Values estimated by a neural network for real and hypothetical materials (not simulated directly):

compound	space group	method	remark	highest zone-center phonon frequency [cm⁻¹]
TlEuSb2O8	P4/nnc	ML-r2SCAN	without LO-TO splitting	751
U5Sn4Au7	P6/mmm	ML-r2SCAN	without LO-TO splitting	160